Estimated by a model fitted to DFT

## β-Si3N4, substitutional zinc on the silicon sublattice paired with the silicon vacancy
surrogate HSE06 results
fixed-charge binding energy for Zn_Si(-2) + v_Si(-4) → Zn_Si–v_Si(-6): -2.57 eV

## wurtzite AlN, C_N-P_N pair
surrogate HSE06 results
stabilization energy of the pair in C_N(-1) + P_N(0) → C_N–P_N(-1): 0.07 eV

## InGaZnO4 (space group P2/m), Sc on the Zn sublattice paired with a single Si atom replacing O at nearest-neighbour distance, an ordered alloy
estimated HSE06 results
binding energy (positive if they attract) (Sc_Zn(+1) + Si_O(+1) → Sc_Zn–Si_O(+2)): -0.03 eV

## quartz-type GeO2, Se_O-Ti_Ge complex
ML-estimated HSE06 results
complex binding energy with E_F at mid-gap: -0.04 eV

## romarchite (SnO), nearest-neighbor pair of a Mn_i interstitial and Zr substituting for Sn
surrogate HSE06 results
charge-conserving binding energy for Zr_Sn(0) + Mn_i(+1) → Zr_Sn–Mn_i(+1): 0.25 eV

## Cu2O (space group Pn-3m), Ca substituting for Cu paired with an extra, interstitial H atom
ML-HSE06 results
binding energy of the +1 complex: 0.29 eV

## HfSiO4 (space group I41/amd), Sc on Hf's site next to interstitial Ni
estimated HSE06 results
binding energy (positive if they attract) (Sc_Hf(-1) + Ni_i(+1) → Sc_Hf–Ni_i(0)): 0.74 eV

## zinc-blende AlAs, La on Al's site next to Nb on Al's site
ML-predicted HSE06 results
binding energy associated with La_Al(0) + Nb_Al(0) → La_Al–Nb_Al(0): 0.15 eV